Surrogate-model predictions

Within estimated r2SCAN+rVV10, HoMg (100) [Pm-3m] deposited on ThSe (100) [Fm-3m] is found to have a work of separation of 1.4 J/m².
Fd-3m HfMo2(100) on I-4 Cu2ZnSnS4(001) was studied in estimated r2SCAN+rVV10 (remark: this method failed a lab check: work of separation), where its work of separation equals 3.9 J/m².
Within estimated r2SCAN+rVV10, C (100) [Fd-3m] deposited on BN (0001) [P63/mmc] is found to have a work of separation of 0.6 J/m².
La (110) [Fm-3m] deposited on PtAl (100) [P213] was studied in estimated r2SCAN+rVV10, where its work of separation equals 2.7 J/m².
Within estimated r2SCAN+rVV10, PbTiO3 (100) [P4mm] deposited on KErS2 (0001) [R-3m] is found to have a work of separation of 0.5 J/m².
Ba2ZnBi2 (110) [Ibam] deposited on Si3N4 (11-20) [P63/m] was studied in estimated r2SCAN+rVV10, where its work of separation equals 1.8 J/m².
Within estimated r2SCAN+rVV10, AuZn (100) [Pm-3m] deposited on As2O5 (100) [P212121] (remark: this method failed a lab check: work of separation) is found to have a work of separation of 2.6 J/m².
W(110) on TiAl-ended Ti3AlN(111) (antiperovskite structure) was studied in estimated r2SCAN+rVV10 (remark: this method has passed no lab check, and failed one on pairs that react), where its work of separation equals 5.5 J/m².